Machine-learning estimates for known or invented materials (not simulated directly)

Crystal & Space group & Method & Estimated onset above band gap [eV] \\
\hline
monoclinic C12H8N2O5 & #15 & ML-r²SCAN+rVV10 shifted to the HSE06 gap & 0.055 \\
orthorhombic BaNpNi2Br5F6 & #71 & ML-r²SCAN+U shifted to the HSE06 gap & 0.154 \\
ZnCo2Te4 & Fd-3m & ML-r²SCAN shifted to the HSE06 gap & 0.716 \\
FrNaMgS2 & I-4m2 & ML-r²SCAN+rVV10 shifted to the HSE06 gap & 0.107 \\
tetragonal K4Na14Ba9O18 & #99 & ML-r²SCAN+rVV10 shifted to the HSE06 gap & 0.399 \\
SrInH5 & Pnma & ML-r²SCAN shifted to the HSE06 gap & 0.362 \\
triclinic C18H20MnTa4Rh8 & #2 & ML-r²SCAN+rVV10 shifted to the HSE06 gap & 0.152 \\
monoclinic Ba2CuSn2F14 & #15 & ML-r²SCAN shifted to the HSE06 gap & 1.170 \\